At the ML-r2SCAN+rVV10 with HSE06 band edges level, cubic SrZrO3 (100)/Ba2ZnAs2 (010) shows a valence band offset (SrZrO3 relative to Ba2ZnAs2) of -3.23 eV.